All results below come from a machine-learned surrogate that estimates what the named method would give; none is a calculation or measurement. Some random noise has been added.

For a system consisting of the $\mathrm{Si_{Al}}$–$\mathrm{Pt_{i}}$ center in rhombohedral LaAlO$_{3}$ (R$\bar{3}$c, #167), the estimated HSE06 pairing energy (positive means attraction) for neutral defects is 0.7 eV.
The estimated HSE06 result for the association energy (neutral pair from neutral constituents, energy cost of separating the pair) of F on Si's site next to interstitial Ag in diamond cubic Si (Fd-3m) is about 2.60 eV.
This section concerns Ta(110) deposited over 1.3e15 Cl atoms per square centimetre on YF3(111) (remark: this method failed a lab check: a work of adhesion's change between two substrates), whose work of separation in estimated r²SCAN+rVV10 is 0.8 J m-2.
Entry for the defect in diamond-cubic germanium made by adding the Pd interstitial to a cluster of two S substituted next to a vacancy (remark: all defects neutral): estimated HSE06 interstitial-to-cluster binding energy = 2.5 eV.
Checked the estimated r²SCAN+rVV10 relaxed separation energy per unit area for W-terminated WC(0001) coated with Ag(111), with an amount of B equivalent to 0.29 ML at the boundary (remark: this method has passed no lab check, and failed one on pairs that react) and got 3.0 J m-2.
Density functional theory with estimated r²SCAN+rVV10 puts the interfacial work of separation (both surfaces relaxed, impurity retained by the one that binds it more strongly) for the W(110)/Ti2N(111) stack with 13.5 atoms of B per square nanometre between the layers (remark: this method has passed no lab check, and failed one on pairs that react) at about 3.8 J m-2.
Estimated r²SCAN predicts the relaxed interfacial work of separation for the Ru(0001)/corundum-type In2O3(0001) junction incorporating Mn at 3/4 monolayer coverage (remark: not checked against measurements) to be 3.44 J m-2.
The estimated r²SCAN functional places the interfacial dopant segregation energy for the Cr_i defect at the interface of Si(001) with an overlayer of YPt2 (relaxed from COD 2310882) (remark: an idealized interface) at about -1.5 eV.
Note that the estimated HSE06 total binding energy (energy released on assembling the neutral cluster from isolated neutral defects) for the vacancy-dopant cluster Be2AsV in Ge (germanium) is about 3.1 eV.
